ML estimates (not simulated directly).

[an ML model of the study of a defect (r²SCAN, against HSE06's band edges)] CdTe [P6_3mc, No. 186], interstitial gallium atom (Ga_{i}) (remark: further charges may be stable): defect formation energy E_f (EF at midgap, most favorable chemical potentials) = 1.36 eV
[ML-r²SCAN+rVV10] Na2Ba3Te4 [Cm] (remark: without LO-TO splitting): highest-frequency Γ mode without LO–TO splitting = 161 cm⁻¹
[ML-DFT (r2SCAN)] Gd2CdS4 [Fd-3m], at 300 K: isotopically pure lattice thermal conductivity = 5.2 W m-1 K-1
[ML-DFT (r2SCAN)] KAg3Ca2Si2S8 [P2, No. 3], temperature: 300: average lattice thermal conductivity κL at room temperature without isotope scattering (Boltzmann transport equation, r2SCAN) = 0.52 W m-1 K-1
[ML-r²SCAN+rVV10] amorphous Ga91Ag9 oxide (remark: a learned potential made the glass): density (d) = 5.39 g cm⁻³
[ML-DD-RSH-CAM] Cu3NbTe2S2 [Cmm2, No. 35], niobium vacancy defect (VNb) (remark: further charges may be stable): (0/-) acceptor level above the valence band = 0.84 eV
[ML-hybrid DFT (HSE06)] GaNbO4 [C2/m, No. 12], niobium vacancy defect (VNb) (remark: further charges may be stable): (0/-) acceptor level above the valence band = 2.08 eV
[ML-DFT (r2SCAN)] Mg31PtC48 [Cm]: shear modulus of elasticity = 62 GPa
[ML-DFT (r2SCAN)] Cr2BeSi [Imma, No. 74]: bare plasma frequency ωpl = 2.35 eV
[ML-r²SCAN+rVV10 with HSE06 band edges] Nb3Pt(100) (Pm-3n)/Ba2Bi2O5(100) (P2_1/c) interface (remark: this method failed a lab check): Schottky barrier Φn = 0.56 eV
[ML-DFT (r2SCAN)] BaCu2Al3 [P6/mmm, No. 191]: electron-phonon resistivity at 300 K = 16.4 micro-ohm cm
[ML-r²SCAN with HSE06 band edges] Lu3BiO3 [C2/m], O on Bi's site (remark: further charges may be stable): (0/-) acceptor level above the valence band = 0.31 eV
[ML-r²SCAN+rVV10] 1L zirconium triselenide supported on cadmium(10-10): unrelaxed separation energy per unit area = 0.72 J/m²
[ML-DFT (r2SCAN)] MnZn4FeTe6 [I-4, No. 82], T = 300 K: isotopically pure lattice thermal conductivity = 10.0 W m-1 K-1
[ML-hybrid DFT (HSE06)] RbCaBiCl6 [P312, No. 149]: predicted VBM–CBM gap = 5.14 eV
[ML-hybrid DFT (HSE06)] Sb5H6Cl2HgI2N2 [P-1, No. 2]: predicted VBM–CBM gap = 1.70 eV
[ML-DFT (r2SCAN)] C4H4BrKN2O3 [P2_1/c, No. 14], neutral potassium vacancy defect (VK), K-rich limit: ΔEf = 5.33 eV
[ML-DFT (r2SCAN)] Hf3Ru2Pd [Amm2]: electron-phonon resistivity at 300 K = 19.4 micro-ohm cm
[ML-DFT (r2SCAN)] Sc2IrAuC [P4/mmm, No. 123]: shear modulus of elasticity = 78 GPa
[ML-hybrid DFT (HSE06)] Ir10H18F3EuBr2O5 [P-1, No. 2]: predicted VBM–CBM gap = 0.18 eV
[ML-DFT (r2SCAN)] Be3LaRhO6 [R-3c, No. 167]: effective hole mass = 3.4 m_e
[ML-DFT (r2SCAN)] ScLiO3 [Pbcm, No. 57]: shear modulus of elasticity = 69 GPa
[ML-DFT (r2SCAN)] La2MgCdS5 [P2_1, No. 4]: shear modulus of elasticity = 33.4 GPa
[ML-r²SCAN+rVV10 with HSE06 band edges] yttrium oxyfluoride (01-12) (R-3m)/silicon(110) (Fd-3m) interface, coincidence cell 4: VBO (YOF relative to Si) = -4.06 eV
[ML-hybrid DFT (HSE06)] BaFeSi3O9(011) surface [Ama2, No. 40], from the bulk band edges: IP = 8.12 eV
[ML-r²SCAN with HSE06 band edges] niobium monosulfide on top of germanium(001) (remark: this method failed a lab check): Schottky barrier Φn = 0.51 eV
[ML-r²SCAN with HSE06 band edges] copper barium tin sulfide [P3_121, #152], Ho substitutional on Cu, in the growth that favours it most (remark: further charges may be stable): defect formation energy with EF halfway between the VBM and CBM = 2.47 eV
[ML-DFT (r2SCAN)] VCo3Ir2 [P-3m1, No. 164]: B0 = 242 GPa
[ML-r²SCAN+U+rVV10] Bi2RhCl8 [Cm, No. 8]: effective hole mass = 5.6 m_e
[an ML model of a dielectric-dependent hybrid with spin–orbit coupling] junction between β-(Al0.375Ga0.625)2O3 and β-(In0.125Ga0.875)2O3, strained to β-Ga2O3 (−201) (remark: this method failed a lab check): VBO (β-Al0.75Ga1.25O3 relative to β-In0.25Ga1.75O3) = -0.24 eV
[ML-r²SCANh] ZnLa2SnO6 [R3, No. 146] (remark: without LO-TO splitting): highest-frequency Γ mode without LO–TO splitting = 652 cm⁻¹
[ML-r²SCAN on a learned potential's paths] Ti5Al3S4 [P4/mbm], S migration by the vacancy mechanism, path: the easiest: migration barrier = 2.16 eV